None of the values below was calculated or measured; each is a machine-learned estimate of what the named method would yield. Some random noise has been added.

Evaluating the segregation energy (minimum dopant energy over interface sites minus its energy within the semiconductor) for Pd5B2 on Si(100) with Al on the Si sublattice at the interface (remark: an idealized interface) with ML-r²SCAN gives about -1.8 eV.
Next is a vacancy–F defect pair (V_{Si}–Fᵢ) in hafnon (HfSiO₄), where ML-HSE06 puts the Eb (> 0 is attractive) for neutral defects at 2.70 eV.
In this work, the interfacial work of separation for the Sn(100)-on-rhombohedral trifluoride-type AlF3(01-12) interface carrying a sheet density of 4.2e14 N atoms per cm² (remark: this method failed a lab check: a work of adhesion's change between two substrates) at the ML-r²SCAN+rVV10 level is 0.45 J/m2.
For the segregation energy (negative when the best interface site is more stable than a site inside the semiconductor) of B occupying one Ge site at an interface site in the CoSi/Ge(100) stack (remark: an idealized interface), ML-r²SCAN yields -0.4 eV.
In ML-HSE06, the binding energy Eb for neutral defects (energy released on pairing) associated with the (Zn(i)–F(C)) defect complex in zinc-blende SiC is 2.55 eV.
For a system consisting of a Ba–B defect pair (Ba_Ti–B_i) in anatase (TiO2), the ML-HSE06 Eb (neutral defects, energy released on pairing) is 4.6 eV.
Within ML-r²SCAN, the best-site segregation energy for a single Na interstitial in the interfacial region of Ti5Sn3 (relaxed from COD 1541129)/Si(111) (remark: an idealized interface) comes to about -1.0 eV.
The entry for Si at a site normally held by Ge located at the Ge(110)/NiSi2 (fluorite type) boundary (remark: an idealized interface) records the ML-r²SCAN dopant segregation energy (best interface site relative to the semiconductor interior, negative if the interface is preferred) as -0.35 eV.
ML-HSE06 puts the binding energy for neutral pair from neutral constituents (energy released on pairing) for Fe on Si's site next to interstitial C in beta-Si3N4 (P63/m) at about 3.8 eV.
Within ML-HSE06, the association energy (neutral defects, positive if bound) for a nearest-neighbor B(Ga)–Mo(Ga) pair in GaSb-I comes to about 0.1 eV.
For NiAl(110) in contact with ζ-Fe2N-type V2C(111) across an interface containing F at a coverage of 0.18 ML (remark: this method has passed no lab check, and failed one on pairs that react), the relaxed adhesion energy (work per area to split the interface, minimized over which surface keeps the impurity) expected from ML-r²SCAN+rVV10 is about 1.7 J/m2.
Applied to Mo at an interstitial site at the interface of Er (hcp) on Si(110) (remark: an idealized interface), ML-r²SCAN gives the segregation energy per dopant atom as about -2.4 eV.
For a system consisting of the Mo3Ga/Si(110) interface with substitutional B on the Si site (remark: an idealized interface), the ML-r²SCAN dopant segregation energy is -1.45 eV.
Within ML-r²SCAN+rVV10, the impurity-modified work of separation for the CuZn(110)/Fe2P-type Pd2Si(10-11) interface after the addition of 11.7 atoms/nm² of Cl (remark: this method has passed no lab check, and failed one on pairs that react) comes to 0.7 J/m2.
